Machine-learning estimates, not calculations

o-HfO2 (#29), Be(i)-O(i)
functional: ML-predicted hybrid DFT (HSE06)
remark: shallow levels aren't counted
transition level (-2/0) above Ev: 4.75 eV